Estimates, from a fitted model

Columns: ML-estimated band gap [electron-volts]; ML-estimated thermal conductivity [W/(m K)]; ML-estimated formation enthalpy [eV/at.]; ML-estimated ε_0; ML-estimated fusion temperature [K]
zinc tetraphosphide 1.12 4.83 -0.23 14.0 1100
GePbSe3 1.56 0.64 -0.41 20.9 940
Ba8Zr3I4O24 3.62 1.25 -2.55 23.5 1900
CdCl0.2I1.8 3.48 0.62 -0.76 9.8 740
N0.85C0.15H4MnCl3 4.63 1.28 -0.90 5.9 540
GaSb0.9Bi0.1 0.44 8.5 -0.19 16.8 880
RbLaSe0.16S1.84 3.59 1.67 -2.14 11.0 1700
In0.0268Ir0.6432Se2 0.77 2.94 -0.39 15.1 1300
PbS2 1.08 1.46 -0.36 63 1000
FeSi0.01As0.99S 0.15 11.7 -0.45 30.3 1400
hexagonal Bi3S(ClO2)3 (No. 176) 3.37 0.84 -1.41 27.1 900
Sn0.35Ge0.65Se 0.96 0.90 -0.36 27.2 850
CsZn2AlCl2O3 6.05 2.01 -2.25 5.9 1200
Mg2As3Cl 1.75 2.29 -0.80 13.1 1100
S0.39Sb2Se2.61 1.19 0.84 -0.25 91 820
Pr2Co2Se2O3 1.39 2.30 -2.16 19.5 1700